Estimates, from a fitted model

ML-estimated bandgap [eV]
KH6C2W2NO4 = 3.8
HgCuPS3 = 2.1
ScSb3S2O5 = 2.5
WBrO = 1.7
PbMn6Ti3S19 = 1.0
Ca2As2Se3O2 = 1.8
LaCr0.9Zn0.1O3 = 3.1
K4ZnTe3 = 2.8
Sc0.3Dy0.7GaO3 = 4.9
Ge2Mo3Cl17 = 2.8
Sr1.724H2.447Cl0.94F0.06 = 3.6
Rb2TeS3 = 2.3
Pd2MgS3 = 1.4
In10Ni2O17 = 2.8
TmLi3C3O9 = 6.6
Rb3SmAs2S8 = 2.3
SrSnSe4Ag2 (P3121, No. 152) = 1.3
K3Ge = 0.9
BiRbGe2O6 = 3.5
BiLiRb2Br6 = 2.6
Tl2BaGeTe4 = 0.9
HfS4 = 1.7
KNiBr3 = 2.6
Cs2SnI4.11Br1.89 = 1.5
Tl3Cr3Se10 = 0.70
Pd2As2S7 = 1.7
Cu3NbS3.3Se0.7 = 2.4
RhLaS3 (Pnma, No. 62) = 0.9
Na0.99H0.01InTe2O6 = 4.1
Zn0.95Mg0.05As2 = 1.1
Ni3Na2C8Se6N8 = 2.7
Ge0.9Se3Si0.1Tl2 = 1.5